* LaAlO3 (R-3c), C_O center: an ML model of the study of a defect (r²SCAN, against HSE06's band edges) (remark: further charges may be stable) mid-gap defect formation energy in the most favourable chemical-potential limit 3.84 eV
* ordered RbIn0.5Ga0.5F3 (Fm-3m), F_In center, under the most favorable growth conditions for the defect: ML-r²SCAN with HSE06 band edges (remark: further charges may be stable) defect formation energy with E_F halfway between the VBM and CBM -0.14 eV
* pyrochlore Cd2Ta2O7, Cl_i center: an ML model of the study of a defect (r²SCAN, against HSE06's band edges) (remark: further charges may be stable) mid-gap defect formation energy in the most favourable chemical-potential limit 4.15 eV
* In6O8(O2) (R-3), Ar_i center: an ML model of the study of a defect (r²SCAN, against HSE06's band edges) (remark: further charges may be stable) mid-gap defect formation energy in the most favourable chemical-potential limit 2.88 eV
* NdP (F-43m), Pm on Nd's site, in the growth that favours it most: ML-r²SCAN with HSE06 band edges (remark: further charges may be stable) defect formation energy with E_F halfway between the VBM and CBM 0.37 eV
* MgTe (P6_422), Al_Mg center: an ML model of the study of a defect (r²SCAN+rVV10, against HSE06's band edges) (remark: further charges may be stable) mid-gap defect formation energy in the most favourable chemical-potential limit 0.32 eV
* ZnAs2O4 (P21/c), interstitial Ir, in the growth that favours it most: ML-r²SCAN with HSE06 band edges (remark: further charges may be stable) defect formation energy with E_F halfway between the VBM and CBM 4.43 eV
* Ti7Al6Zn7O31 (R3), Y_Ti center: an ML model of the study of a defect (r²SCAN, against HSE06's band edges, with one trapped carrier's self-interaction removed) (remark: further charges may be stable) mid-gap defect formation energy in the most favourable chemical-potential limit 1.69 eV